Predictions of a model fitted to DFT for materials that may not exist

ML-DFT-r2SCAN run on a-Al2O3 with a WSi3 overlayer (remark: a learned potential made the glass; this method failed a lab check) finished: effective work function = 4.19 eV
ML-DFT-r2SCAN run on a-Al2O3 with a crystalline MoTiC2 overlayer, with 2 O/nm² at the interface (remark: a learned potential made the glass; this method failed a lab check) finished: effective work function = 5.04 eV
ML-DFT-r2SCAN run on a-HfSiO4 with a HfRu overlayer (remark: a learned potential made the glass; this method failed a lab check) finished: effective work function = 4.10 eV
ML-DFT-r2SCAN run on a-HfO2 with a largely disordered Ta3Ca overlayer, with 2 O/nm² at the interface (remark: a learned potential made the glass; this method failed a lab check) finished: effective work function = 3.49 eV
ML-DFT-r2SCAN run on a-Al2O3 with a CaIn overlayer, with 4.5 O/nm² at the interface (remark: a learned potential made the glass; this method failed a lab check) finished: effective work function = 3.61 eV
ML-DFT-r2SCAN run on a-HfO2 with an Os3Al overlayer, with 7 O/nm² at the interface (remark: a learned potential made the glass; this method failed a lab check) finished: effective work function = 4.56 eV
ML-DFT-r2SCAN run on a-Al2O3 with a largely disordered FeHf overlayer (remark: a learned potential made the glass; this method failed a lab check) finished: effective work function = 3.63 eV
ML-DFT-r2SCAN run on a-HfO2 with an Ir3Ru overlayer (remark: a learned potential made the glass; this method failed a lab check) finished: effective work function = 4.66 eV